- (211) Mg$_2$RuCd$_2$ surface (I4/mmm, #139): ML-DFT (r2SCAN) E$_{surf}$ 1.00 J/m^2